Estimates from a network trained on simulations for possibly hypothetical materials

compound; symmetry; case; functional; result
La4SnTe3 (101); I4/mmm; -; an ML model of the study of adsorption in HSE06 (starting from r²SCAN+rVV10's structures); adsorption energy of O by HSE06 -1.54 eV
FeIr2 (110); I4/mcm; -; ML-r²SCAN; adsorption energy of O by r2SCAN -0.13 eV
Al8SbAs7 (110); F-43m; -; an ML model of the study of adsorption in HSE06 (starting from r²SCAN's structures); adsorption energy of S by HSE06 -0.34 eV
Ba2Pt7InP3 (001); I-4m2; -; an ML model of the study of adsorption in HSE06 (starting from r²SCAN's structures); adsorption energy of CO by HSE06 -1.26 eV
BaSr2Ga (100); Pm-3n; -; ML-RPBE; adsorption energy of N by RPBE -0.95 eV
CaDy2Te4 (10-1); P2/m; -; ML-RPBE; adsorption energy of N by RPBE 1.22 eV
YPdSe (100); P213; -; an ML model of the study of adsorption in HSE06+D4 (starting from r²SCAN's structures); adsorption energy of H by HSE06+D4 -0.34 eV
EuAg4In8; I4/mmm; (301) surface; an ML model of the study of adsorption in HSE06+D4 (starting from r²SCAN's structures); adsorption energy of O by HSE06+D4 -0.01 eV
YZn2; Imma; (011) surface; an ML model of the study of adsorption in HSE06+D4 (starting from r²SCAN+rVV10's structures); adsorption energy of C by HSE06+D4 2.24 eV
PbCd(CO3)2 (01-12); R-3; -; an ML model of the study of adsorption in HSE06 (starting from r²SCAN's structures); adsorption energy of F by HSE06 1.80 eV
NiB; Cmcm; (111) surface; an ML model of the study of adsorption in HSE06+D4 (starting from r²SCAN's structures); adsorption energy of H by HSE06+D4 -0.55 eV
PtBiAs (100); P213; -; ML-RPBE; adsorption energy of OH by RPBE 0.41 eV